# Predictions of a model fitted to DFT

Q: What does ML-r²SCAN with HSE06 band edges give for a thorium atom occupying a sulfur lattice site (Th$_\text{S}$) in K$_2$MoO$_3$S (space group C2/m, monoclinic) (Δμ at the growth limit of lowest defect ΔH$_f$) (remark: further charges may be stable)?
A: The defect formation enthalpy with the Fermi energy at midgap is 4.22 eV.

Q: What does ML-r²SCAN with HSE06's shift give for non-crystalline Ta$_{16.6}$Ge$_{10.6}$Bi$_{4.1}$O$_{68.8}$ (remark: a learned potential made the glass; this method failed a lab check)?
A: The predicted optical band gap E$_g$ from the Tauc plot is 4.70 eV.